ML-r²SCAN predicts that dilute-limit Al incorporation in Rh has a dissolution energy from the elemental solute of -2.01 eV.
ML-r2SCAN+rVV10 predicts that YLu₂ScO₆ in R3̄m, rhombohedral has a predicted band gap of 3.83 eV.
ML-r²SCAN predicts that NaCuAlF₆ in P3̄1c, trigonal (remark: without LO-TO splitting) has a highest Γ-point phonon frequency of 631 cm-1.
ML-PBEsol predicts that the (331) surface of ZrIn4Ag in F-43m has a specific surface energy of 0.71 J m-2.